Rough figures, taken from calculations and perturbed at random

| compound | system | functional | remark | result |
|---|---|---|---|---|
| α-Al2O3 | substitutional carbon on the aluminum sublattice paired with zirconium on the aluminum site | approximate HSE06 | C_Al–Zr_Al(0) has rearranged away from the named sites; C_Al–Zr_Al(-2) has rearranged away from the named sites; the host may rearrange around C_Al–Zr_Al(-2) | (0/-2) level measured from the valence band maximum 5.48 eV |
| monoclinic HfO2 | first-neighbour pair formed by a single N atom replacing O and substitutional Y on the Hf site | approximate HSE06 | the host may rearrange around N_O–Y_Hf(+1) | +1/-2 level relative to the VBM 2.3 eV |